Machine-learning estimates, not calculations

When a hexagonal Sr(10-11)/orthorhombic TaB(001) junction is calculated with surrogate r2SCAN+rVV10, the ideal work of separation is 1.94 J/m2.
When an orthorhombic PtSi(100)/orthorhombic SrCaSn(100) junction is calculated with surrogate r2SCAN+rVV10 (remark: this method failed a lab check: work of separation), the ideal work of separation is 1.86 J/m2.
When a tetragonal Zr5Te4(100)/orthorhombic HfGe2(010) junction is calculated with surrogate r2SCAN+rVV10, the ideal work of separation is 1.25 J/m2.
When Ti(0001) on Mo2C(111) (ζ-Fe2N structure) is calculated with surrogate r2SCAN+rVV10 (remark: this method has passed no lab check, and failed one on pairs that react), the ideal work of separation is 4.9 J/m2.
When a cubic TmN(100)/SiC(110) [F-43m] junction is calculated with surrogate r2SCAN+rVV10, the ideal work of separation is 1.72 J/m2.
When a hexagonal Pt2B(0001)/hexagonal Hf5Al3N(0001) junction is calculated with surrogate r2SCAN+rVV10, the ideal work of separation is 5.02 J/m2.
We ran surrogate r2SCAN+rVV10 on a cubic TmIn3(110)/orthorhombic Hf3AlN(010) junction and found that its ideal work of separation is 3.3 J/m2.
We ran surrogate r2SCAN+rVV10 on Pm-3m RuAl(100) on P21/c Ba3P14(010) (remark: this method failed a lab check: work of separation) and found that its ideal work of separation is 4.01 J/m2.
When Pm-3m NdZn(111) on P-3m1 HfTe2(0001) is calculated with surrogate r2SCAN+rVV10, the ideal work of separation is 1.48 J/m2.
When a monoclinic Ni3Sn4(001)/orthorhombic BaNb2O6(021) junction is calculated with surrogate r2SCAN+rVV10 (remark: this method failed a lab check: work of separation), the ideal work of separation is 0.61 J/m2.
When a hexagonal WB2(0001)/hexagonal VB2(10-11) junction is calculated with surrogate r2SCAN+rVV10, the ideal work of separation is 5.3 J/m2.
We ran surrogate r2SCAN+rVV10 on Fm-3m NbN(100) on C2/m Nb2Se(001) and found that its ideal work of separation is 1.31 J/m2.
We ran surrogate r2SCAN+rVV10 on an orthorhombic ZrSi(010)/trigonal CaSb2O6(10-12) junction (remark: this method failed a lab check: work of separation) and found that its ideal work of separation is 1.65 J/m2.
We ran surrogate r2SCAN+rVV10 on a rhombohedral RbLuSe2(10-14)/cubic NaBr(110) junction and found that its ideal work of separation is 0.4 J/m2.
We ran surrogate r2SCAN+rVV10 on Tl(0001) on B-terminated Mo2B(001) (CuAl2 structure) (remark: this method has passed no lab check, and failed one on pairs that react) and found that its ideal work of separation is 1.58 J/m2.
We ran surrogate r2SCAN+rVV10 on a tetragonal TiGa3(112)/tetragonal BaSe3(001) junction (remark: this method failed a lab check: work of separation) and found that its ideal work of separation is 1.66 J/m2.